Estimates, from a fitted model

# ML-estimated highest Γ-point phonon frequency [cm-1]; ML-estimated Debye temperature [kelvins]; ML-estimated ΔH_f [eV per atom]
C4 Co1 Na1 S8 1200, 214, -0.13
Ca1 N1 1100, 457, -0.83
Mg2As0.5P1.5O7 1200, 645, -2.72
Mn1 O3 P1 1100, 469, -2.40
Co0.24Ga0.76Sb2O4F0.49 810, 300, -1.70
As2 I1 O1 690, 165, -0.54
O9 Si3 Ta1 Tl1 1200, 401, -2.87
Li8 Si1 Sn2 430, 373, -0.35
Ba3 Cd1 F8 380, 284, -3.71
Sr2Fe0.92Ni0.08TeS6 (C2/m) 410, 249, -1.14
Li2.5Mn3Ni0.5O8 670, 560, -2.02
Br3 Lu1 210, 136, -2.12
TiFeBi0.83Sm0.17PbO6 710, 330, -2.06
C3 Lu2 N7 Sc1 2200, 387, -1.01
Eu1 Ge2 K4 220, 166, -0.35
Al6 Ba4 Mg3 S18 Zn2 520, 299, -1.69
Dy2 Se3 210, 235, -2.10
Bi2 Se4 Zn1 190, 176, -0.45
TbMn4Si8 (I4/mmm) 470, 618, -0.38
Fe1 Nd1 Se3 240, 233, -1.29
Br4 C6 Se2 1400, 151, 0.24
La1 Nd1 O3 560, 381, -3.74
Fe2 Ta2 Te11 Zn4 240, 172, -0.40
Co2 O6 S1 1300, 414, -1.34